{"formula": "cubic Nb3Pt(111)/triclinic Fe3Al2Si3(001) interface", "xc": "ML-r2SCAN+rVV10 with HSE06 band edges", "remark": "this method failed a lab check", "Φ_Bp [eV]": 0.23}